hexagonal magnesium hydride MgH₇ (P-6m2, No. 187) by ML-r2SCAN meta-GGA => universal elastic anisotropy index 0.3
La2Lu2MgCuO8 (P21) by ML-r²SCAN+U => universal elastic anisotropy index 0.26